Values estimated by a neural network for materials that may not exist (not first-principles results):

- Y4GaTe2S (001) surface (space group P2/m, #10): ML-RPBE work function 4.06 eV
- ML PtS2 in contact with ZrN(100): ML-r2SCAN+rVV10 with HSE06 band edges (remark: this method failed a lab check) n-SBH 0.90 eV
- C6H20N2O8P2 (space group P21/c, #14), migration of the O vacancy, ion charge: -2, path: the easiest: ML-HSE06 on a learned potential's paths diffusion barrier 1.06 eV
- La5Si3 on AlN(0001): ML-r2SCAN with HSE06 band edges (remark: this method failed a lab check) n-SBH 2.08 eV